ML-r2SCAN+rVV10 gives a BaO(100) (Fm3̄m)/Ti₅Si₃(101̄0) (P6₃/mcm) stack (remark: this method failed a lab check) a work of separation of 2.01 J/m².
ML-hybrid DFT (HSE06) gives the (100) surface of CsF (Fm-3m) (from the bulk band edges) an ionisation energy of 6.77 eV.
ML-DFT (r2SCAN) predicts that orthorhombic Li₁₁P₅Ti (P2₁2₁2) has a static relative permittivity of 15.5.
ML-DFT (r2SCAN) gives NiSi on CdS(0001) an interfacial energy γ of 1.34 J/m².